Sr2SiB2O7 (100) surface in P-42_1m; ML-DFT (r2SCAN); ionization potential 5.92 eV
CrNaFr2F6 (111) surface in Fm-3m; ML-r2SCAN+U; ionization potential 4.22 eV
HfLi2O3 (010) surface in Pc; ML-r2SCAN+rVV10; ionization potential 5.80 eV
SrBS3 in P21/c, (101) surface; ML-r2SCAN+rVV10; ionization potential 5.54 eV
InSb (110) surface in F-43m; ML-r2SCAN+rVV10; ionization potential 4.71 eV
Mn3CrB2O10 in Imm2, (010) surface; ML-r2SCAN+U; ionization potential 6.62 eV
Cs2PbCl6 in Fm-3m, (311) surface; ML-r2SCAN+rVV10; ionization potential 7.46 eV
AlScO3 (10-1) surface in P2_1/c; ML-DFT (r2SCAN); ionization potential 6.73 eV
TlZn(SO4)Cl in P21/c, (001) surface; ML-DFT (r2SCAN); ionization potential 7.36 eV
Sn2Rb2S5 (011) surface in C2/c; ML-DFT (r2SCAN); ionization potential 5.21 eV
RuNaK2O5 (10-10) surface in P3_1; ML-r2SCAN+U+rVV10; ionization potential 4.00 eV
Sr2Si5N8 (010) surface in Pmn2_1; ML-DFT (r2SCAN); ionization potential 3.82 eV